# Predictions of a model fitted to DFT for known or invented materials (not calculations)

orthorhombic Ag$_4$SiSe$_4$ (space group Pnma, no. 62)
functional: ML-r2SCAN+rVV10
predicted least direct gap: 0.77 eV

tetragonal La$_4$AuIn$_3$ (space group P4/mmm, no. 123)
functional: ML-r2SCAN
lowest plasma frequency: 3.03 eV

tetragonal Y$_5$Mg$_4$Cu (space group P4/mmm, no. 123)
functional: ML-r2SCAN
volume: 26.4 Å³ per atom

AgTlS2 (space group R-3m)
functional: ML-r2SCAN
vibrational free energy (1000 K): -495 meV/atom